# Values estimated by a neural network for real and hypothetical materials

compound & space group & case & theory & remark & result \\
\hline
interface between CuZn(110) and ZnTiO$_3$(0001) & - & - & ML-r²SCAN+rVV10 with HSE06 band edges & - & electron barrier 1.94 eV \\
scandium tantalum carbide (Sc$_2$Ta$_2$C$_3$) & C2/m & (100)-oriented surface & ML-r2SCAN & - & surface energy 2.68 J/m² \\
melt-quenched amorphous 91In$_2$O$_3$·9Li$_2$O & - & - & ML-r²SCAN+rVV10 & a learned potential made the glass & formation energy -1.80 eV/atom \\
thulium gallium telluride (Tm$_4$GaTe$_3$) & P2/c & (111)-oriented surface & ML-r2SCAN & - & surface energy 0.65 J/m² \\
yttrium dialuminide & P$\bar{1}$ & - & ML-r2SCAN & - & shear modulus 55 GPa \\
MgLa/ZnTe(110) Schottky junction & - & - & ML-r²SCAN with HSE06 band edges & this method failed a lab check & electron barrier 0.67 eV \\
barium cerium arsenide (BaCeAs$_2$) & R$\bar{3}$m & (21$\bar{3}$1)-oriented surface & ML-r²SCAN+rVV10 & - & ionization potential 3.57 eV \\
interface between Ag(001) and Si-terminated RuSi(111) & - & - & ML-r²SCAN+rVV10 & this method failed a lab check & work of separation 2.21 J/m² \\
calcium zinc oxide (Ca$_2$ZnO$_3$) & Cmc2$_1$ & point defect $\mathrm{H_{i}}$, under the most favorable growth conditions for the defect & ML-r²SCAN with HSE06 band edges & further charges may be stable & formation energy with Fermi level in mid gap 0.46 eV \\
melt-quenched amorphous 48.6SiO$_2$·43.2GeO$_2$·8.1Al$_2$O$_3$ & - & - & ML-r²SCAN+rVV10 & a learned potential made the glass & formation energy -2.47 eV/atom \\
GaAs/In0.4375Al0.5625As0.1875P0.8125 on InP(110) & - & - & ML-HSE06 + SOC & this method failed a lab check & electron barrier from the first layer into the second 0.61 eV \\
intermetallic IrSn$_2$ & Cmce & Ir and Sn on each other's sites, charge: 0 & ML-r2SCAN & - & energy to exchange two nearby atoms 3.04 eV \\
BaSrTi$_2$O$_6$(110) [I4mm] [perovskite (100)]/LaOS(201) [Cmce] junction & - & - & ML-r²SCAN+rVV10 & this method failed a lab check & work of separation 1.38 J/m² \\
C$_6$O$_2$Al$_4$F$_6$ & P2$_1$/c & - & ML-HSE06 & - & estimated band gap 2.40 eV \\
WAs2Te2 & P3m1 & - & ML-r2SCAN & - & bulk modulus 26.2 GPa \\
CdZnInOF5 & Pc & - & ML-r²SCAN+rVV10 & - & bulk modulus 103 GPa \\